Rough figures, taken from calculations and perturbed at random

Compound; Space group; Case; Functional; Remark; Result
sphalerite ZnTe; -; Cl–Al complex (Cl_Te–Al_Zn); approximate HSE06; "the host may rearrange around Al_Zn–Cl_Te(0); Al_Zn–Cl_Te can rearrange into a lower defect"; (2+/0) thermodynamic transition level above the valence band edge 1.7 eV
hafnon (HfSiO₄); -; N–B complex (N_O–B_Si); approximate HSE06; -; (-/2-) thermodynamic transition level above the valence band edge 3.47 eV
β-Si₃N₄; P6₃/m; Hf–Al complex (Hf_Si–Al_Si); approximate HSE06; "some electrons of Al_Si–Hf_Si(-2) may be the host's own; some electrons of Al_Si–Hf_Si(-3) may be the host's own"; (2-/3-) thermodynamic transition level above the valence band edge 5.67 eV
baddeleyite-type HfO₂; -; F–C complex (F_O–C_O); approximate HSE06; "C_O–F_O(+7) has rearranged away from the named sites; C_O–F_O(+7) may not be converged; C_O–F_O(+5) may not be converged"; (7+/5+) thermodynamic transition level above the valence band edge 2.28 eV
hexagonal GaN; -; vacancy–C complex (V_Ga–C_N); approximate HSE06; "C_N–v_Ga(+4) can rearrange into a lower defect; C_N–v_Ga(+2) can rearrange into a lower defect; C_N–v_Ga can rearrange into a lower defect"; (4+/2+) thermodynamic transition level above the valence band edge 0.06 eV
tetragonal rutile SnO₂; -; Ca on the Sn site; approximate HSE06; -; (0/-) thermodynamic transition level above the valence band edge 1.32 eV
HfZrO₄; Pc; Y–Sc complex (Y_Hf–Sc_Hf), ordered mixed crystal; approximate HSE06; "the host may rearrange around Sc_Hf–Y_Hf(+2); the host may rearrange around Sc_Hf–Y_Hf(+1)"; (2+/+) thermodynamic transition level above the valence band edge 0.16 eV
monoclinic Ga₂O₃; -; Zn–S complex (Zn_Ga–S_O); approximate HSE06; -; (3+/+) thermodynamic transition level above the valence band edge 1.89 eV
2H-MoS₂; -; C on the S site; approximate HSE06; -; (-/2-) thermodynamic transition level above the valence band edge 0.73 eV
zinc-blende SiC; -; vacancy–P complex (V_C–P_Si); approximate HSE06; -; (3+/2+) thermodynamic transition level above the valence band edge 0.67 eV
monoclinic ZrO₂; -; Ta–Ge complex (Ta_Zr–Ge_Zr); approximate HSE06; -; (+/-) thermodynamic transition level above the valence band edge 3.76 eV
cubic Y₂O₃; Ia-3; vacancy–Hf complex (V_O–Hf_Y); approximate HSE06; -; (-/2-) thermodynamic transition level above the valence band edge 5.38 eV
InGaZnO₄; P2/m; F–Hf complex (Fᵢ–Hf_In), ordered mixed crystal; approximate HSE06; "the host may rearrange around Hf_In–F_i(+1); Hf_In–F_i can rearrange into a lower defect"; (+/0) thermodynamic transition level above the valence band edge 0.91 eV
A-type La₂O₃; -; vacancy–Si complex (V_O–Si_La); approximate HSE06; -; (2+/+) thermodynamic transition level above the valence band edge 3.94 eV
sinoite (Si₂N₂O); -; N–N complex (N_O–N_O); approximate HSE06; -; (+/0) thermodynamic transition level above the valence band edge 1.43 eV
bixbyite In₂O₃; Ia-3; N–F complex (N_O–F_O); approximate HSE06; -; (3+/2+) thermodynamic transition level above the valence band edge 0.91 eV
α-quartz SiO₂; P3₂21; vacancy–Mg complex (V_O–Mg_Si); approximate HSE06; -; (0/-) thermodynamic transition level above the valence band edge 5.35 eV
α-Al₂O₃; -; La–Ge complex (La_Al–Ge_Al); approximate HSE06; -; (2+/+) thermodynamic transition level above the valence band edge 0.42 eV
CaF₂; Fm-3m; O–La complex (O_F–La_Ca); approximate HSE06; the host may rearrange around La_Ca–O_F(+2); (2+/+) thermodynamic transition level above the valence band edge 1.28 eV
cubic diamond (C); -; Mg–Be complex (Mg_C–Be_C); approximate HSE06; -; (0/-) thermodynamic transition level above the valence band edge 2.08 eV
diamond cubic Si; -; Te–Au complex (Te_Si–Au_Si); approximate HSE06; -; (+/0) thermodynamic transition level above the valence band edge 0.67 eV
ZrSiO4; I41/amd; P on Si's site next to Y on Zr's site; approximate HSE06; -; (0/2-) thermodynamic transition level above the valence band edge 5.93 eV
zinc-blende GaAs; -; O–B complex (O_As–B_Ga); approximate HSE06; B_Ga–O_As(-3) has rearranged away from the named sites; (-/3-) thermodynamic transition level above the valence band edge 0.69 eV
tungstenite (WS₂); P6₃/mmc; Ta–N complex (Ta_W–N_S); approximate HSE06; -; (0/-) thermodynamic transition level above the valence band edge 0.07 eV
BN; F-43m; S–C complex (S_N–C_N); approximate HSE06; -; (+/0) thermodynamic transition level above the valence band edge 1 eV
alpha-SnO; P4/nmm; F on O's site next to interstitial H; approximate HSE06; -; (2+/0) thermodynamic transition level above the valence band edge 0.22 eV
B4 ZnO; -; Mg–Ag complex (Mg_Zn–Ag_Zn); approximate HSE06; -; (0/-) thermodynamic transition level above the valence band edge 1.01 eV